Estimates for ideal, clean interfaces

estimated r²SCAN+rVV10 gives Pm-3m ZrRh3(110) on Fdd2 Sr3As4(010) (remark: this method failed a lab check: work of separation) a work of separation of 2.65 J/m².
estimated r²SCAN+rVV10 gives tetragonal W5Si3(100) on tetragonal CuBSe2(110) (remark: this method failed a lab check: work of separation) a work of separation of 1.35 J/m².
estimated r²SCAN+rVV10 gives Fm-3m YSb(100) on P63/mmc LiO(10-12) (remark: this method failed a lab check: work of separation) a work of separation of 1.79 J/m².
estimated r²SCAN+rVV10 predicts that cubic ScSb(100) on triclinic Nb2Se9(010) (remark: this method failed a lab check: work of separation) has a work of separation of 0.67 J/m².
estimated r²SCAN+rVV10 predicts that orthorhombic SrNbO3(010) on cubic Cu3NbSe4(100) (remark: this method failed a lab check: work of separation) has a work of separation of 1.54 J/m².
estimated r²SCAN+rVV10 gives orthorhombic BaAg2(011) on monoclinic Y2Si2O7(110) (remark: this method failed a lab check: work of separation) a work of separation of 1.08 J/m².
estimated r²SCAN+rVV10 predicts that β-MoTe2(001) on tetragonal MgF2(101) (remark: this method failed a lab check: work of separation) has a work of separation of 0.22 J/m².
estimated r²SCAN+rVV10 gives Cmce CoGe2(111) on P-3m1 Ag2BaS2(0001) (remark: this method failed a lab check: work of separation) a work of separation of 1.01 J/m².
estimated r²SCAN+rVV10 predicts that CsCl-type SmRh(110) on hexagonal Re(10-11) has a work of separation of 3.89 J/m².
estimated r²SCAN+rVV10 predicts that Pnma Ru2Si(001) on R-3m GaGeTe(0001) (remark: this method failed a lab check: work of separation) has a work of separation of 0.81 J/m².
estimated r²SCAN+rVV10 gives P63/mmc Cd(10-10) on P6/mmm FeSn(0001) a work of separation of 1.86 J/m².
estimated r²SCAN+rVV10 gives orthorhombic FeSe2(001) on trigonal CaMg2Sb2(10-11) a work of separation of 0.73 J/m².
estimated r²SCAN+rVV10 gives Au(001)/anti-anatase-structured Mo2N(001) (remark: this method has passed no lab check, and failed one on pairs that react) a work of separation of 2.74 J/m².
estimated r²SCAN+rVV10 predicts that tetragonal Ba2ZnN2(001) on cubic MgRh2O4(100) has a work of separation of 3.2 J/m².
estimated r²SCAN+rVV10 predicts that fcc Pt(100) on spinel Co3O4(100) (remark: this method failed a lab check: work of separation) has a work of separation of 2.53 J/m².
estimated r²SCAN+rVV10 gives I4/mcm Zr2Ni(101) on I-4 ZnGa2S4(100) (remark: this method failed a lab check: work of separation) a work of separation of 2.37 J/m².
estimated r²SCAN+rVV10 predicts that tetragonal PbClF(001) on cubic ZnGa2O4(100) has a work of separation of 1.05 J/m².
estimated r²SCAN+rVV10 predicts that hexagonal CdSe(11-20) on orthorhombic La3TaO7(110) has a work of separation of 0.95 J/m².
estimated r²SCAN+rVV10 predicts that tetragonal Hf2Ge(101) on zircon-type HfSiO4(110) (remark: this method failed a lab check: work of separation) has a work of separation of 1.24 J/m².
estimated r²SCAN+rVV10 gives tetragonal MoO2(101) on hexagonal WC(11-20) a work of separation of 4.01 J/m².
estimated r²SCAN+rVV10 gives rhombohedral RbLuS2(0001) on monoclinic YTaO4(010) a work of separation of 0.29 J/m².
estimated r²SCAN+rVV10 predicts that R-3m PtTe(0001) on Fm-3m Rb2PtCl6(111) (remark: this method failed a lab check: work of separation) has a work of separation of 0.3 J/m².
estimated r²SCAN+rVV10 gives FeB-type ZrGe(010) on fcc Pd(111) a work of separation of 4.03 J/m².
estimated r²SCAN+rVV10 gives cubic CoSi2(111) on cubic Rb2Se(111) (remark: this method failed a lab check: work of separation) a work of separation of 0.51 J/m².
estimated r²SCAN+rVV10 gives trigonal Er2O2Se(0001) on cubic PbTe(100) a work of separation of 0.51 J/m².
estimated r²SCAN+rVV10 predicts that Cmce Ga(100) on Fd-3m TiW(100) [bcc (100)] has a work of separation of 3.45 J/m².
estimated r²SCAN+rVV10 gives cubic InP(110) on sulvanite-type Cu3TaTe4(110) a work of separation of 0.74 J/m².
estimated r²SCAN+rVV10 gives monazite NdPO4(001) on tetragonal Pr2O2Te(101) a work of separation of 0.92 J/m².
estimated r²SCAN+rVV10 predicts that Pm-3m MgAu(100) on I-4 ZnGa2Te4(100) (remark: this method failed a lab check: work of separation) has a work of separation of 0.97 J/m².
estimated r²SCAN+rVV10 gives hexagonal NiAs(10-10) on orthorhombic Sr3GeO(100) (remark: this method failed a lab check: work of separation) a work of separation of 1.62 J/m².
estimated r²SCAN+rVV10 predicts that I4/mcm CoSn2(110) on P63mc BeO(0001)A (remark: this method failed a lab check: work of separation) has a work of separation of 0.87 J/m².
estimated r²SCAN+rVV10 gives antiperovskite Ti3InN(110) on cubic CsAu(110) (remark: this method failed a lab check: work of separation) a work of separation of 1.59 J/m².